ML estimates for known or invented materials (not first-principles results):

With ML-r2SCAN+rVV10, we obtain for orthorhombic K2ZnCl4 (potassium zinc chloride) (space group Pna2_1) a hole effective mass along the c axis of 6 mₑ.